Output of a DFT surrogate for real and hypothetical materials (not simulated directly)

Crystal; Theory; Remark; Young's modulus E [GPa]
amorphous B40Ge38Ta22 oxide; ML-r2SCAN+rVV10; a learned potential made the glass; 50.1
amorphous Si0.57Ga0.43O1.78; ML-r2SCAN+rVV10; a learned potential made the glass; 66
amorphous Fe0.68Ni0.12Si0.06B0.14; ML-r2SCAN; "a learned potential made the glass; the modulus is about 15% above a fully relaxed glass's"; 160
amorphous Si66B18Mg16 oxynitride with 54% N; ML-r2SCAN+rVV10; a learned potential made the glass; 146
amorphous As55Nb27S18; ML-r2SCAN+rVV10; a learned potential made the glass; 61
amorphous Pb0.7P0.19Ta0.11O1.45; ML-r2SCAN+rVV10; a learned potential made the glass; 33.9
amorphous Si0.77Ta0.23O2.12; ML-r2SCAN+rVV10; a learned potential made the glass; 67
amorphous Hf0.85Ta0.11Sn0.04O2.06; ML-r2SCAN+rVV10; a learned potential made the glass; 145
amorphous Zr0.41Ge0.29Te0.3; ML-r2SCAN+rVV10; a learned potential made the glass; 60
amorphous Nb0.32Zn0.3Sb0.01Se0.37; ML-r2SCAN+rVV10; a learned potential made the glass; 67
amorphous In0.57Ga0.27Al0.16O1.5; ML-r2SCAN+rVV10; a learned potential made the glass; 113
amorphous Fe62Nb28Co10; ML-r2SCAN; "a learned potential made the glass; the modulus is about 15% above a fully relaxed glass's"; 141
amorphous zirconium lanthanum boron oxynitride (La/(Zr+La+B) = 0.24, B/(Zr+La+B) = 0.09, N/(N+O) = 0.59); ML-r2SCAN+rVV10; a learned potential made the glass; 117
amorphous S73Zn23Ge4 oxide; ML-r2SCAN+rVV10; a learned potential made the glass; 44.0
amorphous Sn0.55In0.32B0.13O1.78; ML-r2SCAN+rVV10; a learned potential made the glass; 115
amorphous In0.47Al0.46Ag0.07; ML-r2SCAN+rVV10; a learned potential made the glass; 55
amorphous Si73Ir16B11 oxynitride with 15% N; ML-r2SCAN+rVV10; a learned potential made the glass; 80
amorphous Ge0.29As0.43Se0.28; ML-r2SCAN+rVV10; a learned potential made the glass; 30.8
amorphous Ga0.03Te0.5Se0.47; ML-r2SCAN+rVV10; a learned potential made the glass; 17.1
amorphous silicon phosphorus oxynitride (P/(Si+P) = 0.13, N/(N+O) = 0.62); ML-r2SCAN+rVV10; a learned potential made the glass; 184
amorphous C-Si-N (34 at.% Si and 17 at.% N, balance C, mass density 2.847 g cm⁻³); ML-r2SCAN+rVV10; a learned potential made the glass; 280
amorphous Ga49Sb42Mg9 oxide; ML-r2SCAN+rVV10; a learned potential made the glass; 108
amorphous In33La29Ga21Zn17 oxide; ML-r2SCAN+rVV10; a learned potential made the glass; 92
amorphous Sb55Te34Sn11; ML-r2SCAN+rVV10; a learned potential made the glass; 27.2